## Al7GaN8 [No. 8]
ML-r2SCAN results
mean lattice thermal conductivity with one isotope of each element at 300 K by the Boltzmann equation in r2SCAN: 144 W/(m K)

## SrCa2SnS4 [P2/m]
ML-r2SCAN results
mean lattice thermal conductivity with one isotope of each element at 300 K by the Boltzmann equation in r2SCAN: 2.20 W/(m K)

## Ge2Li2O11Si2SrZn [No. 2], at 300 K
ML-r2SCAN results
isotopically pure lattice thermal conductivity: 2.57 W/(m K)

## As4HfIn6Rb4Se4 [No. 42], temperature: 300
ML-r2SCAN+rVV10 results
mean lattice thermal conductivity with one isotope of each element at 300 K by the Boltzmann equation in r2SCAN: 0.86 W/(m K)

## Fe2MgO6Se2Sr4 [No. 115], at 300 K
ML-r2SCAN results
isotopically pure lattice thermal conductivity: 4.5 W/(m K)

## Mn3O4Sr [No. 123], at 300 K
ML-r2SCAN+U results
isotopically pure lattice thermal conductivity: 4.4 W/(m K)

## W3MoSe8 [P-6m2], at 300 K
ML-r2SCAN+rVV10 results
isotopically pure lattice thermal conductivity: 42 W/(m K)

## As2Ca5O10 [No. 9], at 300 K
ML-r2SCAN results
isotopically pure lattice thermal conductivity: 1.50 W/(m K)

## GeSe4Si [No. 4]
ML-r2SCAN+rVV10 results
mean lattice thermal conductivity with one isotope of each element at 300 K by the Boltzmann equation in r2SCAN: 2.16 W/(m K)

## Sb2Sr2Zn [No. 72]
ML-r2SCAN results
mean lattice thermal conductivity with one isotope of each element at 300 K by the Boltzmann equation in r2SCAN: 1.75 W/(m K)

## magnesium selenide (MgSe) [No. 62], at 300 K
ML-r2SCAN results
isotopically pure lattice thermal conductivity: 4.8 W/(m K)

## MgO8W3 [No. 12], at 300 K
ML-r2SCAN+U results
isotopically pure lattice thermal conductivity: 12.9 W/(m K)

## CaTe3Zn2 [No. 9], at 300 K
ML-r2SCAN+rVV10 results
isotopically pure lattice thermal conductivity: 1.12 W/(m K)

## O17Sn15Ti [No. 25], at 300 K
ML-r2SCAN+rVV10 results
isotopically pure lattice thermal conductivity: 3.8 W/(m K)

## AuIn2Mo2PdS8 [No. 1], at 300 K
ML-r2SCAN results
isotopically pure lattice thermal conductivity: 2.52 W/(m K)

## AgCu3P8 [No. 14], temperature: 300
ML-r2SCAN results
mean lattice thermal conductivity with one isotope of each element at 300 K by the Boltzmann equation in r2SCAN: 1.01 W/(m K)

## Ge7P12Sr [No. 148], temperature: 300
ML-r2SCAN results
mean lattice thermal conductivity with one isotope of each element at 300 K by the Boltzmann equation in r2SCAN: 1.06 W/(m K)

## As2HfO8Zn [No. 65], at 300 K
ML-r2SCAN+U results
isotopically pure lattice thermal conductivity: 7.9 W/(m K)

## CrGaSe3 [No. 162], at 300 K
ML-r2SCAN+rVV10 results
isotopically pure lattice thermal conductivity: 10.1 W/(m K)

## β-lithium boron nitride, at 300 K
ML-r2SCAN results
isotopically pure lattice thermal conductivity: 3.3 W/(m K)

## Cd3In2Se6 [No. 146], at 300 K
ML-r2SCAN+rVV10 results
isotopically pure lattice thermal conductivity: 2.09 W/(m K)

## Ag4HfS4 [No. 121], at 300 K
ML-r2SCAN+rVV10 results
isotopically pure lattice thermal conductivity: 0.45 W/(m K)

## Al4BiAs3 [P-43m], at 300 K
ML-r2SCAN results
isotopically pure lattice thermal conductivity: 34 W/(m K)

## AgAsCa3MnSe3 [No. 187], at 300 K
ML-r2SCAN results
isotopically pure lattice thermal conductivity: 1.67 W/(m K)